These calculated values have been blurred a little, so none is exact.

The transition level above valence band (0/-1) obtained with approximate HSE06 hybrid DFT for the Nb-Al pair ($\mathrm{Nb_{Hf}}$–$\mathrm{Al_{Hf}}$) in baddeleyite-type HfO$_{2}$ is 3.6 eV.
Property: segregation energy (from the interior of Si); system: gallium substituted for germanium or silicon at the interface of Ge grown on Si(001) (areal density 1.69 × 10¹⁴ cm⁻²); approximate HSE06 hybrid DFT value: -0.46 eV.
Applied to the vacancy-Ge pair ($\mathrm{Vac_{N}}$–$\mathrm{Ge_{Si}}$) in β-Si$_{3}$N$_{4}$, approximate HSE06 hybrid DFT gives the binding energy (positive if they attract) (between neutral defects) as 1.2 eV.
If approximate r2SCAN meta-GGA is used for the Mg-Mg pair ($\mathrm{Mg_{Hf}}$–$\mathrm{Mg_{Hf}}$) in baddeleyite-type HfO$_{2}$ (remark: Mg_Hf–Mg_Hf(-4) may not be converged), the resulting lowest energy found relative to the nearest pair (charge -4, 4.54 Å apart) is -0.02 eV.
With the approximate HSE06 hybrid DFT functional, the segregation energy (from the interior of GaN) for Zn substituting for Al or Ga at the Al$_{0.25}$Ga$_{0.75}$N/GaN(0001) interface (areal density 2.85 × 10¹⁴ cm⁻²) works out to about 0.0 eV.
